1. Cu4HfSe4 (I-42m): ML-r2SCAN isotopically pure average lattice thermal conductivity at 300 K (r2SCAN, BTE) 2.19 W/(m·K)
2. LaCuF2 (R-3m), temperature: 300: ML-r2SCAN isotopically pure average lattice thermal conductivity at 300 K (r2SCAN, BTE) 4.1 W/(m·K)
3. Ga2Se5 (Pnnm), at 300 K: ML-r2SCAN isotope-pure lattice thermal conductivity (LTC) 3.12 W/(m·K)
4. LaMgPS (R-3m), at 300 K: ML-r2SCAN isotope-pure lattice thermal conductivity (LTC) 6.6 W/(m·K)
5. LaGd7Ga8O24 (Cm), at 300 K: ML-r2SCAN isotope-pure lattice thermal conductivity (LTC) 4.3 W/(m·K)
6. Ta2MnO6 (C2/m), at 300 K: ML-r2SCAN+U isotope-pure lattice thermal conductivity (LTC) 5.0 W/(m·K)
7. CsLiF2 (C2/c), at 300 K: ML-r2SCAN isotope-pure lattice thermal conductivity (LTC) 1.05 W/(m·K)
8. Cs6TlGaSb4 (P21/m), temperature: 300: ML-r2SCAN isotopically pure average lattice thermal conductivity at 300 K (r2SCAN, BTE) 0.240 W/(m·K)
9. YNaSe2 (P-421m), at 300 K: ML-r2SCAN isotope-pure lattice thermal conductivity (LTC) 3.3 W/(m·K)
10. Sr2Y2Se5 (Pnnm): ML-r2SCAN+rVV10 isotopically pure average lattice thermal conductivity at 300 K (r2SCAN, BTE) 2.14 W/(m·K)
11. Mg3FeInN4 (Pna21): ML-r2SCAN+rVV10 isotopically pure average lattice thermal conductivity at 300 K (r2SCAN, BTE) 17.9 W/(m·K)
12. Sr6AlInN6 (C2), temperature: 300: ML-r2SCAN+rVV10 isotopically pure average lattice thermal conductivity at 300 K (r2SCAN, BTE) 2.15 W/(m·K)
13. LiMgAlP2 (Pna21), at 300 K: ML-r2SCAN isotope-pure lattice thermal conductivity (LTC) 9.7 W/(m·K)
14. Ba3Al2As4 (C2/c): ML-r2SCAN isotopically pure average lattice thermal conductivity at 300 K (r2SCAN, BTE) 1.31 W/(m·K)
15. Li2Cr2TiS6 (C2/m), at 300 K: ML-r2SCAN isotope-pure lattice thermal conductivity (LTC) 3.7 W/(m·K)
16. Co2P2O7 (P21/c), at 300 K: ML-r2SCAN+U isotope-pure lattice thermal conductivity (LTC) 2.43 W/(m·K)
17. Lu2TiO5 (C2/c), temperature: 300: ML-r2SCAN isotopically pure average lattice thermal conductivity at 300 K (r2SCAN, BTE) 3.4 W/(m·K)
18. CuAuAl2O4 (P-6m2), at 300 K: ML-r2SCAN+U isotope-pure lattice thermal conductivity (LTC) 39 W/(m·K)
19. Ag3Bi3TiSe8 (R-3m), at 300 K: ML-r2SCAN+rVV10 isotope-pure lattice thermal conductivity (LTC) 0.66 W/(m·K)
20. NiGaON (P21), temperature: 300: ML-r2SCAN isotopically pure average lattice thermal conductivity at 300 K (r2SCAN, BTE) 25.7 W/(m·K)
21. Cd(AsF6)2 (P-1), at 300 K: ML-r2SCAN+rVV10 isotope-pure lattice thermal conductivity (LTC) 1.00 W/(m·K)
22. Sr3Cu6Te8Se4 (I41/a), at 300 K: ML-r2SCAN isotope-pure lattice thermal conductivity (LTC) 0.58 W/(m·K)
23. SrZnFeF6 (P-31c), at 300 K: ML-r2SCAN+U isotope-pure lattice thermal conductivity (LTC) 2.67 W/(m·K)
24. PbVAsS6 (P42nm), at 300 K: ML-r2SCAN+U isotope-pure lattice thermal conductivity (LTC) 1.14 W/(m·K)